Machine-learning estimates, not calculations

Compound, Symmetry, System, Theory, Remark, Result
AlAs, -, pair made of a substitutional hafnium impurity at the aluminum site and interstitial manganese, ML-HSE06, shallow levels aren't counted, trap level Et − Ev (2+/+) 1.04 eV
zinc-blende InP, F-43m, C on P's site next to F on P's site, ML-predicted HSE06, shallow levels aren't counted, trap level Et − Ev (0/-) 1.22 eV
AlN, -, pair made of a substitutional tin impurity at the aluminum site and a vacant nitrogen site, surrogate HSE06, shallow levels aren't counted, trap level Et − Ev (2-/3-) 5.38 eV
wurtzite BeO, P63mc, Ta on Be's site next to a vacancy of Be, ML-HSE06, shallow levels aren't counted, trap level Et − Ev (0/-) 5.23 eV
monoclinic ZrO2, P21/c, Si on O's site next to Si on Zr's site, surrogate HSE06, shallow levels aren't counted, trap level Et − Ev (4+/2+) 2.81 eV
rutile SnO₂, -, pair made of a substitutional calcium impurity at the tin site and a substitutional molybdenum impurity at the tin site, ML-estimated HSE06, shallow levels aren't counted, trap level Et − Ev (2+/+) 0.07 eV
MgO, -, pair made of a substitutional arsenic impurity at the oxygen site and a substitutional manganese impurity at the magnesium site, ML-predicted HSE06, shallow levels aren't counted, trap level Et − Ev (2+/+) 1.72 eV
HfZrO4, Pc, "N on O's site next to interstitial O, an ordered alloy", surrogate HSE06, shallow levels aren't counted, trap level Et − Ev (-/3-) 2.69 eV
3C-SiC, -, pair made of a vacant carbon site and interstitial potassium, ML-predicted HSE06, shallow levels aren't counted, trap level Et − Ev (2+/+) 1.2 eV
cubic diamond (C), -, pair made of a magnesium substitutional and interstitial nitrogen, estimated HSE06, shallow levels aren't counted, trap level Et − Ev (2+/+) 0.49 eV
polar orthorhombic HfO₂, Pca2₁, pair made of a substitutional tin impurity at the hafnium site and a substitutional tungsten impurity at the hafnium site, ML-HSE06, shallow levels aren't counted, trap level Et − Ev (6-/8-) 5.96 eV
alpha-Al2O3, R-3c, Sr on Al's site next to Sr on Al's site, ML-predicted HSE06, shallow levels aren't counted, trap level Et − Ev (+/0) 0.94 eV
diamond-cubic Ge, Fd-3m, La on Ge's site next to Zn on Ge's site, surrogate HSE06, shallow levels aren't counted, trap level Et − Ev (0/-) 0.22 eV
wurtzite ZnO, P63mc, Ga on Zn's site next to interstitial Zn, ML-HSE06, shallow levels aren't counted, trap level Et − Ev (3+/+) 2.27 eV
tetragonal SrTiO3, I4/mcm, Ga on Ti's site next to interstitial F, ML-HSE06, shallow levels aren't counted, trap level Et − Ev (0/2-) 0.87 eV
rhombohedral AlLaO₃, R3̄c, pair made of a substitutional potassium impurity at the lanthanum site and interstitial lithium, surrogate HSE06, shallow levels aren't counted, trap level Et − Ev (0/-) 0.42 eV